Q: What does ML-DFT (r2SCAN) give for La12In3Fe (I212121)?
A: The second-order elastic constant C12 is 26 GPa.

Q: What does ML-DFT (r2SCAN) give for HfZrSiSnS8 (P21, monoclinic)?
A: The second-order elastic constant C12 is 24 GPa.

Task: estimate the ML-DFT (r2SCAN) result for Pd4IrAg5 (P4/mmm, tetragonal).
Answer: second-order elastic constant C12 98 GPa

Q: What does ML-DFT (r2SCAN) give for Ba2ZrZn2Ag2Ge5 (Cm, monoclinic)?
A: The second-order elastic constant C12 is 43 GPa.

Q: What does ML-DFT (r2SCAN) give for BaIr2GaP (I4mm)?
A: The second-order elastic constant C12 is 80 GPa.

Q: What does ML-DFT (r2SCAN) give for orthorhombic BaH2?
A: The second-order elastic constant C12 is 21 GPa.

Task: estimate the ML-DFT (r2SCAN) result for NPd2Zr3 (P4/mmm).
Answer: second-order elastic constant C12 134 GPa

Task: estimate the ML-DFT (r2SCAN) result for Ba2AuCu3Ge4 (P-4m2, tetragonal).
Answer: second-order elastic constant C12 36 GPa

Q: What does ML-r2SCAN+rVV10 give for BaAg2SiPo3S (P1, triclinic)?
A: The second-order elastic constant C12 is 24 GPa.

Q: What does ML-DFT (r2SCAN) give for NbNi4Ru (F-43m, cubic)?
A: The second-order elastic constant C12 is 167 GPa.

Q: What does ML-r2SCAN+rVV10 give for Se7H9BrN4Ag2 (P4mm, tetragonal)?
A: The second-order elastic constant C12 is 18 GPa.

Q: What does ML-r2SCAN+U give for Mn2CoPtSe2O12 (P-1, triclinic)?
A: The second-order elastic constant C12 is 88 GPa.

Q: What does ML-DFT (r2SCAN) give for Sc4Ru2RhSn (R-3m)?
A: The second-order elastic constant C12 is 99 GPa.

Task: estimate the ML-r2SCAN+rVV10 result for GeSb4Se6S (P-3m1, trigonal).
Answer: second-order elastic constant C12 29 GPa

Q: What does ML-DFT (r2SCAN) give for La2YNiO6 (P21/c)?
A: The second-order elastic constant C12 is 127 GPa.

Q: What does ML-r2SCAN+U give for BaFeP4O12 (C2/c)?
A: The second-order elastic constant C12 is 28 GPa.

Task: estimate the ML-DFT (r2SCAN) result for InNbPd2 (P4/mmm, tetragonal).
Answer: second-order elastic constant C12 109 GPa

Task: estimate the ML-DFT (r2SCAN) result for Sn6Ga2Al (P-1, triclinic).
Answer: second-order elastic constant C12 35 GPa

Q: What does ML-DFT (r2SCAN) give for Zr2Cu5Re12 (R-3m)?
A: The second-order elastic constant C12 is 217 GPa.

Task: estimate the ML-DFT (r2SCAN) result for ThIrGa2 (Cmmm, orthorhombic).
Answer: second-order elastic constant C12 90 GPa

Q: What does ML-r2SCAN+U give for Mg2MnBiO6 (P1, triclinic)?
A: The second-order elastic constant C12 is 107 GPa.

Q: What does ML-r2SCAN+rVV10 give for MnTl4Sn7I20 (P4/nbm, tetragonal)?
A: The second-order elastic constant C12 is 12 GPa.

Task: estimate the ML-DFT (r2SCAN) result for Mg6Al6FePt12 (Cmmm).
Answer: second-order elastic constant C12 123 GPa

Task: estimate the ML-r2SCAN+U result for Na4Cu2O3 (Cmcm).
Answer: second-order elastic constant C12 34 GPa

Task: estimate the ML-r2SCAN+U result for BaMo(VO4)2 (P-3, trigonal).
Answer: second-order elastic constant C12 18 GPa

Task: estimate the ML-DFT (r2SCAN) result for Sr2RhAu3Ga4 (P-4m2).
Answer: second-order elastic constant C12 53 GPa

Task: estimate the ML-DFT (r2SCAN) result for CaLaSn4Si4 (P4/mmm).
Answer: second-order elastic constant C12 49 GPa

Q: What does ML-r2SCAN+rVV10 give for C14H8PtN8 (Cc, monoclinic)?
A: The second-order elastic constant C12 is 12 GPa.

Task: estimate the ML-DFT (r2SCAN) result for Zn2NiRh5 (Amm2, orthorhombic).
Answer: second-order elastic constant C12 156 GPa

Task: estimate the ML-DFT (r2SCAN) result for TiMn6Al7Sn4Ru (P-4m2).
Answer: second-order elastic constant C12 43 GPa

Task: estimate the ML-r2SCAN+rVV10 result for Ca3Sc12In5Se23 (I4/mcm, tetragonal).
Answer: second-order elastic constant C12 33 GPa

Task: estimate the ML-DFT (r2SCAN) result for AuNi3 (I4/mmm, tetragonal).
Answer: second-order elastic constant C12 161 GPa